Crystal  Space group  Case  Functional  Predicted surface band gap [eV]
lithium indium molybdenum oxide LiInMo3O8  P3m1  (10-14) face  ML-r2SCAN+U  0.94
yttrium magnesium oxide Y2MgO4  C2/m  (100) face  ML-r2SCAN meta-GGA  4.00
barium uranium zirconium oxide BaUZrO6  P-31c  (2-1-14) face  ML-r2SCAN meta-GGA  1.92
Mg3CdSi2Se2S6  Pnma  (121) surface  ML-r2SCAN meta-GGA  2.31
LiUO2(BO3)  Pbcm  (100) surface  ML-r2SCAN meta-GGA  2.09
FeO(SO4)  Pnma  (001) face  ML-r2SCAN+U  0.75
sulfur trioxide(150) slab  Cmcm  -  ML-r2SCAN meta-GGA  5.57
KSiTeO6(001) slab  C2/c  -  ML-r2SCAN meta-GGA  1.82